BaGe4O9 (barium tetragermanate) (P321, no. 150), Al_Ge, growth conditions giving the lowest defect formation energy
functional: ML-r2SCAN with HSE06 band edges
remark: further charges may be stable
formation energy with Fermi level in mid gap: 0.5 eV

In0.25Al0.1875Ga0.5625As/Al0.9375Ga0.0625As0.625P0.375 on In0.875Al0.125P(001)
functional: ML-HSE06+SOC
remark: this method failed a lab check
hole barrier from the first layer into the second: 0.4 eV

ZnFe2O4 (zinc ferrite) (P3m1, no. 156), evaluated at temperature T = 300 K
functional: ML-r2SCAN+U
isotopically pure lattice thermal conductivity: 11 W/(m K)

RhPTe (P2_13, no. 198), evaluated at temperature T = 300 K
functional: ML-r²SCAN
isotopically pure lattice thermal conductivity: 30 W/(m K)